Task: estimate the ML-r2SCAN+rVV10 result for HgZn$_{2}$Tl$_{6}$Br$_{12}$ (space group I4$_{1}$/amd, No. 141).
Answer: hole effective mass m$_{p}$* 1.6 m₀